Learned estimates of DFT results (not calculations)

* ScZrOsZn (space group P4mm): ML-DFT (r2SCAN) cohesive energy 5.31 eV/atom
* Au₃Ir₄Cu₈LaLi₆ (space group Pm): ML-DFT (r2SCAN) cohesive energy 4.05 eV/atom
* BaSrNaGeN₃ (space group C2/m): ML-DFT (r2SCAN) cohesive energy 3.94 eV/atom
* Y6GaP2 (space group Immm): ML-DFT (r2SCAN) cohesive energy 4.79 eV/atom
* LaCrSr (space group P4/nmm): ML-r2SCAN+rVV10 cohesive energy 3.16 eV/atom
* Nd₂SrO₄ (space group Pnma): ML-DFT (r2SCAN) cohesive energy 6.46 eV/atom
* Pt₄PdMg₅ (space group P4/mmm): ML-DFT (r2SCAN) cohesive energy 4.38 eV/atom
* ZrCaNa₂Se₄S (space group Cmc2₁): ML-r2SCAN+rVV10 cohesive energy 4.23 eV/atom
* VIrGe (space group Pnma): ML-DFT (r2SCAN) cohesive energy 5.66 eV/atom
* Cu₄TiZr₃Te₉As₄S₃ (space group P2₁/m): ML-r2SCAN+rVV10 cohesive energy 4.11 eV/atom
* Ga₄V₅Mg₂₅Sb₆ (space group P4mm): ML-DFT (r2SCAN) cohesive energy 2.58 eV/atom
* MnNa₂S₂ (space group Ibam): ML-DFT (r2SCAN) cohesive energy 3.50 eV/atom
* Rh₆RuMg₄Ca₉ (space group Im3̄): ML-DFT (r2SCAN) cohesive energy 3.48 eV/atom
* Ir₂CoFe₃ (space group P3̄m1): ML-DFT (r2SCAN) cohesive energy 5.63 eV/atom
* La₆C₃F₂ (space group C2/m): ML-DFT (r2SCAN) cohesive energy 5.63 eV/atom
* Tc₂Y₃Sb₃As₃ (space group Fm3̄m): ML-r2SCAN+rVV10 cohesive energy 4.81 eV/atom